Machine-learning estimates, not calculations

TiGe2(001) [Fddd] deposited on SiO2(101) [I-42d] was studied in estimated r²SCAN+rVV10 (remark: this method failed a lab check: work of separation), where its interfacial work of separation equals 2.1 J m⁻².
Ni2In3(0001) [P-3m1] deposited on Si(111) [Fd-3m] was studied in estimated r²SCAN+rVV10 (remark: this method failed a lab check: work of separation), where its interfacial work of separation equals 2.3 J m⁻².
Within estimated r²SCAN+rVV10, Mg(0001) [P63/mmc] deposited on YTaO4(010) [P2/c] (remark: this method failed a lab check: work of separation) is found to have an interfacial work of separation of 0.6 J m⁻².
Ba2Nb5O9(001) [P4/mmm] deposited on Ga2O3(100) [C2/m] was studied in estimated r²SCAN+rVV10 (remark: this method failed a lab check: work of separation), where its interfacial work of separation equals 1.7 J m⁻².